Machine-learning estimates, not calculations

| Crystal | Method | Remark | Work of separation [J/m²] |
|---|---|---|---|
| CaF2(110)/K2Se(111) junction | ML-estimated r²SCAN+rVV10 | - | 0.37 |
| P6/mmm YCu5(0001) on F-43m SiC(110) | ML-estimated r²SCAN+rVV10 | this method failed a lab check: work of separation | 3.29 |
| NbSe3(10-1)/BiAlO3(11-20) junction | ML-estimated r²SCAN+rVV10 | this method failed a lab check: work of separation | 0.37 |
| Co2MnGa(100)/CaCd2P2(10-11) junction | ML-estimated r²SCAN+rVV10 | this method failed a lab check: work of separation | 2.11 |
| ScB2(0001)/CoGe2(110) junction | ML-estimated r²SCAN+rVV10 | - | 4.28 |
| Pm-3m HoRh(111) on P4/mmm FePd(101) | ML-estimated r²SCAN+rVV10 | - | 3.34 |
| AlB2(0001)/YGa2(10-11) junction | ML-estimated r²SCAN+rVV10 | - | 2.22 |
| Mo5Si3(100)/Mo2N(001) junction | ML-estimated r²SCAN+rVV10 | - | 3.85 |
| P63/mmc La(0001) on P-3m1 Tm2O2S(0001) | ML-estimated r²SCAN+rVV10 | this method failed a lab check: work of separation | 2.15 |
| RuAl2(001)/Fe3Al2Si3(001) junction | ML-estimated r²SCAN+rVV10 | - | 3.25 |
| Li2O(111) covered by Bi(0001) | ML-estimated r²SCAN+rVV10 | this method failed a lab check: a work of adhesion's change between two substrates | 0.27 |
| RbN3(001)/cubic CuI(110) junction | ML-estimated r²SCAN+rVV10 | - | 0.46 |
| CaGeN2(001)/Bi2GeO5(100) junction | ML-estimated r²SCAN+rVV10 | - | 2.84 |
| P63/mmc Zr2InN(0001) on C2/m Hf2Te(100) | ML-estimated r²SCAN+rVV10 | - | 2.48 |
| ZrTe(10-10)/LaSn3(110) junction | ML-estimated r²SCAN+rVV10 | - | 0.8 |
| TaN(10-11) (P-62m)/AlP(110) junction | ML-estimated r²SCAN+rVV10 | this method failed a lab check: work of separation | 2.12 |
| NbGa3(001)/Ti2AlN(0001) junction | ML-estimated r²SCAN+rVV10 | - | 4.43 |
| Fm-3m ZrC(100) on P63mc CdS(10-10) | ML-estimated r²SCAN+rVV10 | this method failed a lab check: work of separation | 0.9 |
| B-terminated YB2(0001) covered by Pb(111) | ML-estimated r²SCAN+rVV10 | this method has passed no lab check, and failed one on pairs that react | 2.25 |
| Pb(001) on Na2O(111) (antifluorite structure) | ML-estimated r²SCAN+rVV10 | this method failed a lab check: a work of adhesion's change between two substrates | 0.4 |
| triclinic HfZrO4(101) [baddeleyite (-101)]/CaCd2P2(10-11) junction | ML-estimated r²SCAN+rVV10 | - | 1.04 |
| Fd-3m LiZn(100) on I4/mmm In(110) | ML-estimated r²SCAN+rVV10 | - | 1.51 |
| Ir2P(110)/PrCd(111) junction | ML-estimated r²SCAN+rVV10 | - | 3.38 |
| TaVO5(010)/KTbS2(0001) junction | ML-estimated r²SCAN+rVV10 | - | 0.44 |